Approximate values from a learned model for known or invented materials.

We ran ML-PBEsol on YHfOs2 [P4/mmm] and found that its bulk modulus is 187 GPa.
When Pd5Si2Sb [I4/mmm] is calculated with ML-r2SCAN, the bulk modulus is 153 GPa.